Machine-learning estimates for real and hypothetical materials

crystal; space group; case; theory; remark; result
film of Pca2_1 hafnium oxide (110) on F-43m gallium antimonide (110); -; -; ML-r2SCAN+rVV10 with HSE06 band edges; -; valence band offset Ev(HfO2) − Ev(GaSb) -3.9 eV
film of I-42m Cu2HgGeS4 (110) on R-3c lanthanum aluminate (10-14); -; -; ML-r2SCAN+rVV10 with HSE06 band edges; -; valence band offset Ev(Cu2HgGeS4) − Ev(LaAlO3) 2.2 eV
Rb3Ca2Al4Cl3O14; Cmcm, No. 63; -; ML-DFT (r2SCAN); -; formation energy per atom -2.3 eV per atom
Cmcm chromium monoboride (010)/Fd-3m silicon (111) junction, fit 2; -; -; ML-r2SCAN+rVV10; this method failed a lab check; work of separation (WoS) 3.9 J/m2
a-La2O3-Nb2O5 (molar ratio 93:7); -; -; ML-r2SCAN+rVV10; a learned potential made the glass; mass density 6.1 g/cm³
Al-terminated Nb2AlC (0001)–gallium (010) interface; -; -; ML-r2SCAN+rVV10; this method failed a lab check; interfacial cleavage energy 2.4 J/m2
Li8Te3S; I4/mmm, No. 139; temperature: 300; ML-DFT (r2SCAN); -; isotope-pure κph at room temperature, averaged over directions (BTE, r2SCAN) 2.8 W m⁻¹ K⁻¹
ZnTi4N5; I4/m, No. 87; -; ML-r2SCAN, quasi-harmonic to first order; -; mean linear thermal expansion coefficient at room temperature from r2SCAN 9 ppm/°C
interface of In0.4375Al0.5625As0.25Sb0.75 with Al0.0625Ga0.9375Sb on a (001) InAs substrate; -; -; ML-HSE06 + spin-orbit coupling; this method failed a lab check; valence band offset Ev(In0.4375Al0.5625As0.25Sb0.75) − Ev(Al0.0625Ga0.9375Sb) -0.3 eV
Fm-3m BaTe(100) on Immm Li2PdO2(001); -; -; ML-r2SCAN+rVV10 with HSE06 band edges; -; valence band offset Ev(BaTe) − Ev(Li2PdO2) 1.2 eV
Na5Ca3SbN(102) surface; P4mm, No. 99; -; ML-DFT (PBEsol); -; vacuum work function 2.7 eV
crystalline NbZrC2 on amorphous Al2O3; -; -; ML-DFT (r2SCAN); a learned potential made the glass; work per unit area to separate the interface without relaxation 1.3 J/m2
CsRb3MgI6; R-3c; -; ML-hybrid DFT (HSE06); -; estimated bandgap 4.5 eV
Cl2MoO8; Cmm2, No. 35; -; ML-r2SCAN+U+rVV10; -; effective mass of a hole (m*h) 7 m0
Ba4Ga2O7; P2_1/c, No. 14; K replacing Ba; ML-DD-RSH-CAM; further charges may be stable; acceptor level (-/0) above Ev 1.9 eV
a-Zr0.84W0.1Sr0.06O0.96N0.72; -; -; ML-r2SCAN+rVV10; a learned potential made the glass; modulus of elasticity 137 GPa
V3SbO10; P4/n, No. 85; -; ML-DFT (r2SCAN); -; electronic dielectric constant 5.8
Sc6N5(131) surface; C2/m, No. 12; -; ML-DFT (LDA); -; vacuum work function 2.8 eV
ErPt2/silicon (111) metal-semiconductor junction; -; -; ML-DFT (r2SCAN); -; interfacial energy per unit area (γ_int) -0.1 J/m2
HgAsSe3 in bilayer form; -; -; ML-r2SCAN+rVV10; this method failed a lab check; reversible work of separation per unit interface area 0.29 J/m2
YAu/silicon (001) metal-semiconductor junction; -; -; ML-r2SCAN with HSE06 band edges; this method failed a lab check; electron Schottky barrier 0.1 eV
PtHfSb; P4/nmm, No. 129; -; ML-DFT (r2SCAN); -; B0 140 GPa
MgNb2N4(001) surface; I222, No. 23; from the bulk band edges; ML-DFT (r2SCAN); -; IP 5.6 eV
Pd(001) on NaF(001) (rock salt structure); -; -; ML-r2SCAN+rVV10; this method failed a lab check; interfacial cleavage energy 0.5 J/m2
Pm-3m SrTiO3(110) on P-3m1 MgCl2(0001); -; -; ML-r2SCAN+rVV10 with HSE06 band edges; -; valence band offset Ev(SrTiO3) − Ev(MgCl2) 2.0 eV
GdAgSe2; R-3m, No. 166; interstitial Ag; ML-r2SCAN with HSE06 band edges; further charges may be stable; donor level (0/+) above Ev 2.0 eV
SrNi3Ir2; Cmcm, No. 63; -; ML-DFT (r2SCAN); -; formation energy per atom -0.1 eV per atom
RaOsO3(001) surface; P-1, No. 2; -; ML-DFT (r2SCAN); -; IP 2.6 eV
Sr6RhIrIn2; R-3, No. 148; -; ML-DFT (r2SCAN); -; Drude plasma frequency 2.1 eV
SrEuVO2Br2; I4mm; -; ML-r2SCAN+U and HSE06; -; electronic dielectric constant 4.0
1L-InSe in contact with zirconium (0001); -; -; ML-r2SCAN+rVV10 with HSE06 band edges; this method failed a lab check; electron Schottky barrier 1.0 eV
MoNSeO7; P1, No. 1; -; ML-r2SCAN+rVV10; -; formation energy per atom -1.1 eV per atom